Formula  Symmetry  Theory  Total IR intensity [km/mol]
IrSrTeO₆  No. 149  ML-r2SCAN and HSE06  5119
Ag₂Sr₄SbSe₂F₃  No. 6  ML-r²SCAN  2887
V₂LiO₅  No. 36  ML-r2SCAN+U and HSE06  8488
NiGeRuO5  I4/mmm  ML-r2SCAN+U and HSE06  6542